Estimated by a model fitted to DFT

At the surrogate HSE06 level, the nearest-neighbour pair of the F_O substitutional defect and the In_Zr substitutional defect in monoclinic ZrO2 (remark: shallow levels aren't counted) shows a transition level for +1/0 relative to the VBM of 0.34 eV.
According to estimated HSE06, substitutional Re on the Ga site and P at a site normally held by Ga on neighbouring sites in β-Ga2O3 (remark: shallow levels aren't counted) has a transition level above valence band (+2/+1) of 3.53 eV.
According to surrogate HSE06, the 1NN complex of Al on the Si sublattice with a single Y atom replacing Si in low quartz (SiO2) (remark: shallow levels aren't counted) has a E(+2/+1) − E_VBM of 0.21 eV.
According to ML-HSE06, a single Fe atom replacing Zn next to an interstitial Na atom in B4 ZnO (remark: shallow levels aren't counted) has a thermodynamic +2/+1 level above the valence band of 1.19 eV.
At the ML-HSE06 level, a Mg_La substitution paired with Na in place of one La atom in hexagonal La2O3 in P-3m1 (remark: shallow levels aren't counted) shows a transition level above valence band (-1/-3) of 1.42 eV.
At the estimated HSE06 level, interstitial Na as a nearest neighbour of Pd on the Si sublattice in silicon (remark: shallow levels aren't counted) shows a (0/-1) level measured from the valence band maximum of 0.94 eV.
According to ML-predicted HSE06, O at a site normally held by N in the first coordination shell of the Ta_B substitutional defect in cubic BN (remark: shallow levels aren't counted) has a ε(+2/+1) above the valence band maximum of 2.62 eV.
According to surrogate HSE06, boron on the indium site next to an extra, interstitial lithium atom in crystalline InGaZnO4, with Ga and Zn ordered in rows (remark: shallow levels aren't counted) has a thermodynamic charge transition level (+2/+1) from the valence band of 0.09 eV.